{"formula": "BaSeO4", "sg": "I41/amd", "xc": "ML-r²SCAN", "vibrational free energy at 298 K [meV/atom]": 24}